K3ScSi2O7 (P42/nmc)
functional: ML-r2SCAN meta-GGA
electronic permittivity: 2.8

MgTiO3(10−14) (ilmenite structure)–Sn(100) interface
functional: ML-r2SCAN+rVV10 with HSE06 band edges
electron barrier: 1.0 eV

SrNi2Pt3(11-21) slab (P6/mmm)
functional: ML-r2SCAN meta-GGA
surface energy: 1.6 J/m2

Cs6Mn2SnW2F22 (I-42m)
functional: ML-r2SCAN+U
shear modulus: 10 GPa

Fe2AlGe3 (P4mm), (001) surface
functional: ML-r2SCAN meta-GGA
adsorption energy of H2O by r2SCAN: -0.4 eV

a-Si0.7Ca0.3O1.7 gate dielectric on 4H-SiC
functional: ML-r2SCAN with hybrid band edges
remark: a learned potential made the glass; this method failed a lab check
electron barrier: 2.3 eV

RuCu electrode on a-ZrO2
functional: ML-r2SCAN meta-GGA
remark: a learned potential made the glass
unrelaxed work of separation: 1.5 J/m²

Pd3TeCu (C2/m)
functional: ML-r2SCAN meta-GGA
plasma frequency: 4.0 eV

RbAgS (Cmcm), temperature: 300
functional: ML-r2SCAN+rVV10
mean lattice thermal conductivity with one isotope of each element at 300 K by the Boltzmann equation in r2SCAN: 1.2 W/(m K)

TaN on CdZnTe2(001)
functional: ML-r2SCAN meta-GGA
interface energy: -0.5 J/m²

InSiAs (Imm2), Cl_i defect
functional: an ML model of the study of a defect (r2SCAN+rVV10, against HSE06's band edges)
remark: further charges may be stable
defect's formation energy in mid-gap, under the growth that favours it: 2.4 eV

Zr3GeO8 (P-43m)
functional: ML-r2SCAN meta-GGA
mean lattice thermal conductivity with one isotope of each element at 300 K by the Boltzmann equation in r2SCAN: 8 W/(m K)

Sr2In3Sn (P3m1)
functional: ML-r2SCAN meta-GGA
shear modulus: 23 GPa

Ta12Sn7RhO4(10-14) slab (R-3m)
functional: ML-r2SCAN meta-GGA
work function: 4.2 eV

Si(SeO3)2 (P-3)
functional: ML-PBEsol+U
static dielectric constant: 7

HfB2(0001) (P6/mmm)/RuGa2(001) (Fddd) interface
functional: ML-r2SCAN+rVV10
remark: this method failed a lab check
work of separation: 4.6 J/m²